Calculated results with some random noise added

When C substituting for O next to Ta replacing a Hf atom in HfZrO4 [Pc] (an ordered alloy) is calculated with approximate HSE06, the -1/-3 thermodynamic level (from VBM) is 5.28 eV.